Surrogate-model predictions

crystal	method	remark	interface separation energy [J/m^2]
CsCl-type HoMg(100)/zinc-blende BN(111)A	ML-r2SCAN+rVV10	this method failed a lab check: work of separation	3.43
hexagonal NbN(10-10)/tetragonal BaHfN2(001)	ML-r2SCAN+rVV10	this method failed a lab check: work of separation	1.14
Fm-3m Co2FeAl(100) on Cmcm LaRh(010)	ML-r2SCAN+rVV10	-	3.1
I41/amd WB(001) on P-6m2 MoP(10-11)	ML-r2SCAN+rVV10	-	3.94
ilmenite-type CaSnO3(01-12)/orthorhombic Zn2SnO4(101) [spinel (111)]	ML-r2SCAN+rVV10	-	1.72
face-centered cubic Pt(100)/cubic TlBr(100)	ML-r2SCAN+rVV10	this method failed a lab check: work of separation	0.98
cubic ScAl3(100)/CaF2-type NiSi2(110)	ML-r2SCAN+rVV10	-	2.32
P41212 Ti5Si4(101) on Fm-3m Tl2PtCl6(100)	ML-r2SCAN+rVV10	this method failed a lab check: work of separation	1.22
orthorhombic YSi(010)/orthorhombic Mg2SiO4(010)	ML-r2SCAN+rVV10	this method failed a lab check: work of separation	1.61
monoclinic BaBiO3(111)/cubic C(110)	ML-r2SCAN+rVV10	-	2.39
P-4m2 HgCdTe2(001) [zincblende (100)] on Fm-3m LaP(100)	ML-r2SCAN+rVV10	-	0.59
413 MAX phase AlTi4N3(0001)/rhombohedral Bi(01-12)	ML-r2SCAN+rVV10	-	3.03